Im-3m sodium(110)/Fm-3m iridium(100) was studied in ML-r²SCAN+rVV10, where its contact potential equals -2.77 eV. Within ML-r²SCAN+rVV10, P6/mmm LaCu2(10-11)/P6/mmm tantalum diboride (0001) is found to have a contact potential of -2.46 eV. Fm-3m lanthanum bismuthide (100)/Pm-3m scandium trialuminide (100) was studied in ML-r²SCAN+rVV10, where its contact potential equals -0.37 eV. Fd-3m ZrMo2(100)/I4/mmm diplatinum silicide (100) was studied in ML-r²SCAN+rVV10, where its contact potential equals -1.58 eV. Within ML-r²SCAN+rVV10, P4/mmm CoPt(001)/Imma BaAg2(011) is found to have a contact potential of 2.81 eV. P21/m zirconium tritelluride (001)/P4/mbm Hf3Si2(100) was studied in ML-r²SCAN+rVV10, where its contact potential equals 1.46 eV. Pm-3m neodymium hexaboride (111)/Fm-3m niobium nitride (100) was studied in ML-r²SCAN+rVV10, where its contact potential equals 0.93 eV. Within ML-r²SCAN+rVV10, P-6m2 WC(10-10) on P-3m1 PtTe2(0001), fit 2 is found to have a contact potential of 1.04 eV. Fm-3m silver(100)/C2/m Sr2Ru3O10(100) was studied in ML-r²SCAN+rVV10, where its contact potential equals 0.19 eV. Pm-3n Nb3Ge(100) on P4/mbm Nb3Si2(100) was studied in ML-r²SCAN+rVV10, where its contact potential equals 0.35 eV. Within ML-r²SCAN+rVV10, Cmcm scandium monogermanide (010)/P42/mnm tantalum dioxide (110) is found to have a contact potential of -1.07 eV. Within ML-r²SCAN+rVV10, Fm-3m nickel disilicide (111)/P63/mmc cobalt(0001) is found to have a contact potential of -0.46 eV.